Estimates, from a fitted model

Columns: ML-estimated lattice component of the thermal conductivity [W/mK]; ML-estimated formation enthalpy [eV/at.]; ML-estimated Debye temperature [kelvin]; ML-estimated volume modulus [GPa]
TlAgS2 (space group I-42d): 0.80, -0.19, 170, 46.6
AlGeS3: 5.3, -0.88, 287, 41.3
InCd$_{2}$Sb$_{2}$: 0.93, -0.09, 158, 44.3
Ag$_{0.69}$Co$_{0.31}$Mn$_{3}$Si: 5.1, -0.18, 396, 109